crystal & method & intergranular segregation free energy [eV] \\
\hline
Sn in Cu at 400 K & ML-r2SCAN meta-GGA & -0.6 \\
sulfur in ruthenium at 600 K & ML-r2SCAN meta-GGA & -1.7 \\
lead in titanium at 900 K & ML-r2SCAN meta-GGA & -0.3 \\
hydrogen in aluminum at 400 K & ML-r2SCAN meta-GGA & -0.2 \\
gold in aluminum at 850 K & ML-r2SCAN meta-GGA & -0.4 \\
Cr in W at 600 K & ML-r2SCAN meta-GGA & -0.6 \\
H in Ir at 700 K & ML-r2SCAN meta-GGA & -0.6 \\
tin in molybdenum at 650 K & ML-r2SCAN meta-GGA & -0.9 \\
arsenic in platinum at 400 K & ML-r2SCAN meta-GGA & -0.8 \\
strontium in cobalt at 550 K & ML-r2SCAN meta-GGA & -2.0 \\
gallium in silver at 700 K & ML-r2SCAN meta-GGA & -0.2 \\
Hg in Au at 450 K & ML-r2SCAN meta-GGA & -0.3 \\
K in Ti at 550 K & ML-r2SCAN meta-GGA & -0.5 \\
barium in copper at 700 K & ML-r2SCAN meta-GGA & -2.3 \\
beryllium in platinum at 750 K & ML-r2SCAN meta-GGA & -0.4 \\
ruthenium in palladium at 550 K & ML-r2SCAN meta-GGA & -0.2 \\